Task: estimate the ML-r²SCAN result for Ir2CaBaN2 (P-4m2, #115).
Answer: opaque-surface solar absorptance α_sol 43.2 %

Task: estimate the ML-r²SCAN result for Zn2CoZr (Cmcm, #63).
Answer: opaque-surface solar absorptance α_sol 41.8 %

Task: estimate the ML-r²SCAN result for TiNb3C2Sb2 (P3m1, #156).
Answer: opaque-surface solar absorptance α_sol 41.8 %

Task: estimate the ML-r²SCAN result for Ni3Sb4 (Cm, #8).
Answer: opaque-surface solar absorptance α_sol 37.3 %